However they are worded, all statements below give machine-learned estimates of the named method's results, not calculations or measurements. Some random noise has been added.

The ML-r2SCAN result for the impurity-modified work of separation of the Ir(001)/anti-CdI2-type Nb2C(01-11) interface after the addition of 9.0 atoms/nm² of O (remark: not checked against measurements) is 1.1 J/m2.
For the segregation energy of interstitial B located at the Si(001)/amorphous ErLaO3 boundary (remark: an idealized interface; a learned potential made the glass), ML-r2SCAN yields -5.9 eV.
Based on ML-r2SCAN, the solute segregation energy (energy with the dopant at its preferred interface site less that with it in the semiconductor) for one Pd atom in an interstitial position at the Si(111) face beneath a layer of ScZn12 (remark: an idealized interface) is estimated at about -2.2 eV.
The ML-r2SCAN number for the work of separation of Ni(111) on tetragonal zirconia-type ZrO2(001) with 0.20 ML of F between them (remark: not checked against measurements) is about 1.6 J/m2.
